# Estimates from a network trained on simulations

ML-r2SCAN+rVV10 run on a-Se73Bi14As13 (remark: a learned potential made the glass) finished: mass density = 4.9 g/cm^3
ML-r2SCAN+rVV10, quasi-harmonic to first order run on Zn3Te2S (space group Cc) finished: α_V/3 at 300 K (r2SCAN) = 8 ×10⁻⁶ K⁻¹
ML-r2SCAN meta-GGA run on Cu7Pt (space group Fm-3m), (1 1 0) surface plane finished: surface energy γ = 1.8 J/m²
ML-r2SCAN+rVV10 run on a-Al2O3–SiO2–MgO–Na2O (20.8 mol% Al2O3, 39 mol% SiO2, 31.2 mol% MgO, 9.1 mol% Na2O) (remark: a learned potential made the glass) finished: elastic modulus = 91 GPa